Values estimated by a neural network for possibly hypothetical materials (not first-principles results):

compound & symmetry & case & theory & remark & formation energy with Fermi level in mid gap [eV] \\
\hline
cadmium tin diphosphide & I$\bar{4}$2d & Bi$_{Cd}$ defect, optimal growth conditions for forming the defect & ML-r²SCAN+rVV10 with HSE06 band edges & further charges may be stable & 1.11 \\
Zn$_{3}$LaAs$_{3}$ & Pnma & Zn$_{La}$ defect, optimal growth conditions for forming the defect & ML-r²SCAN+rVV10 with HSE06 band edges & further charges may be stable & 0.99 \\